Machine-learning estimates, not calculations

Crystal; Functional; Ideal work of separation (W_sep) [J m-2]
P63/mmc MoTe2(0001) on Fm-3m Rb2PtCl6(111); surrogate r2SCAN+rVV10; 0.3